Surrogate-model predictions

{"compound": "VB2(10-11)/TaSi2(10-11) stack", "method": "estimated r²SCAN+rVV10", "ideal work of separation (W_sep) [J/m2]": 3}
{"compound": "R-3m NaScO2(0001) on Fm-3m KCl(100)", "method": "estimated r²SCAN+rVV10", "ideal work of separation (W_sep) [J/m2]": 0.5}
{"compound": "Ti2AlC(0001)/Sr2B2O5(100) stack", "method": "estimated r²SCAN+rVV10", "remark": "this method failed a lab check: work of separation", "ideal work of separation (W_sep) [J/m2]": 1.1}
{"compound": "ScGe2(010)/hexagonal MoS2(0001) stack", "method": "estimated r²SCAN+rVV10", "remark": "this method failed a lab check: work of separation", "ideal work of separation (W_sep) [J/m2]": 1.2}
{"compound": "anti-rutile-structured Ti2N(111) with a Re(0001) overlayer", "method": "estimated r²SCAN+rVV10", "remark": "this method has passed no lab check, and failed one on pairs that react", "separation work [J/m2]": 3.9}
{"compound": "CsCl(100)/SrTiO3(100) stack", "method": "estimated r²SCAN+rVV10", "ideal work of separation (W_sep) [J/m2]": 0.5}
{"compound": "AlNbO4(20-1)/ZnAs(001) stack", "method": "estimated r²SCAN+rVV10", "ideal work of separation (W_sep) [J/m2]": 0.4}
{"compound": "Fm-3m Ni(100) on F-43m BN(110)", "method": "estimated r²SCAN+rVV10", "remark": "this method failed a lab check: work of separation", "ideal work of separation (W_sep) [J/m2]": 2.5}
{"compound": "Nb4O5(100)/Cu(110) stack", "method": "estimated r²SCAN+rVV10", "ideal work of separation (W_sep) [J/m2]": 2.7}
{"compound": "R-3c GaBO3(10-14) on Pnma GeS(100)", "method": "estimated r²SCAN+rVV10", "ideal work of separation (W_sep) [J/m2]": 0.5}
{"compound": "Si-terminated A15-structured V3Si(111) with a Pt3Sn(111) overlayer", "method": "estimated r²SCAN+rVV10", "remark": "this method has passed no lab check, and failed one on pairs that react", "separation work [J/m2]": 3.7}
{"compound": "P63/mmc Ti2AlN(0001) on Im-3m Li(110)", "method": "estimated r²SCAN+rVV10", "ideal work of separation (W_sep) [J/m2]": 2.2}
{"compound": "β-Co(111)/MnTe(10-12) stack", "method": "estimated r²SCAN+rVV10", "remark": "this method failed a lab check: work of separation", "ideal work of separation (W_sep) [J/m2]": 1.7}
{"compound": "monoclinic HfO2(11-1)/SiC2N4(100) stack", "method": "estimated r²SCAN+rVV10", "ideal work of separation (W_sep) [J/m2]": 1.6}
{"compound": "rutile-structured ZnF2(110) with a Pt3Sn(111) overlayer", "method": "estimated r²SCAN+rVV10", "remark": "this method failed a lab check: a work of adhesion's change between two substrates", "separation work [J/m2]": 0.8}
{"compound": "RbErO2(10-14)/Cs2TeCl6(110) stack", "method": "estimated r²SCAN+rVV10", "ideal work of separation (W_sep) [J/m2]": 0.4}
{"compound": "Co2Si(100)/Nb5Te4(110) stack", "method": "estimated r²SCAN+rVV10", "ideal work of separation (W_sep) [J/m2]": 2.7}
{"compound": "P21/m TaSe3(10-1) on P21/m Ir4Si5(001)", "method": "estimated r²SCAN+rVV10", "ideal work of separation (W_sep) [J/m2]": 0.8}
{"compound": "Na3As(0001)/cubic C(111) stack", "method": "estimated r²SCAN+rVV10", "ideal work of separation (W_sep) [J/m2]": 1.2}
{"compound": "LiCl(100)/Ba2ZnO3(001) stack", "method": "estimated r²SCAN+rVV10", "ideal work of separation (W_sep) [J/m2]": 0.6}
{"compound": "Ni3Sn4(100)/TaRu(110) stack", "method": "estimated r²SCAN+rVV10", "ideal work of separation (W_sep) [J/m2]": 3.4}
{"compound": "CoGe(001)/HoS(100) stack", "method": "estimated r²SCAN+rVV10", "ideal work of separation (W_sep) [J/m2]": 2.3}
{"compound": "RhSi(100)/MgBr2(0001) stack", "method": "estimated r²SCAN+rVV10", "remark": "this method failed a lab check: work of separation", "ideal work of separation (W_sep) [J/m2]": 0.3}
{"compound": "Fm-3m YH2(110) on Fd-3m LaRu2(110)", "method": "estimated r²SCAN+rVV10", "ideal work of separation (W_sep) [J/m2]": 2.6}
{"compound": "Ru7B3(11-20)/RbHoSe2(10-14) stack", "method": "estimated r²SCAN+rVV10", "remark": "this method failed a lab check: work of separation", "ideal work of separation (W_sep) [J/m2]": 1.5}
{"compound": "LuIr2(110)/Cs2TeCl6(110) stack", "method": "estimated r²SCAN+rVV10", "remark": "this method failed a lab check: work of separation", "ideal work of separation (W_sep) [J/m2]": 1.6}
{"compound": "Ta-terminated TaN(0001) (ε-TaN type) with an Al(001) overlayer", "method": "estimated r²SCAN+rVV10", "remark": "this method has passed no lab check, and failed one on pairs that react", "separation work [J/m2]": 4.4}
{"compound": "Cu(110)/ZrNi3(10-10) stack", "method": "estimated r²SCAN+rVV10", "ideal work of separation (W_sep) [J/m2]": 3.7}
{"compound": "Pt6Si5(001)/ZnTe(100) stack", "method": "estimated r²SCAN+rVV10", "remark": "this method failed a lab check: work of separation", "ideal work of separation (W_sep) [J/m2]": 1.3}
{"compound": "P6/mmm HfB2(11-20) on P-1 HfZrO4(001) [baddeleyite (001)]", "method": "estimated r²SCAN+rVV10", "remark": "this method failed a lab check: work of separation", "ideal work of separation (W_sep) [J/m2]": 2.2}
{"compound": "CoB(001)/LiTa3O8(010) stack", "method": "estimated r²SCAN+rVV10", "remark": "this method failed a lab check: work of separation", "ideal work of separation (W_sep) [J/m2]": 1.8}
{"compound": "hexagonal Co(0001)/cubic C(100) stack", "method": "estimated r²SCAN+rVV10", "remark": "this method failed a lab check: work of separation", "ideal work of separation (W_sep) [J/m2]": 5.3}